Properties predicted by machine learning for possibly hypothetical materials (not first-principles results):

Formula & Space group & System & Functional & Remark & Formation energy with Fermi level in mid gap [eV] \\
\hline
HfS2 & R-3m & F on S's site, in the growth that favours it most & ML-r2SCAN+rVV10 with HSE06 band edges & further charges may be stable & 0.1 \\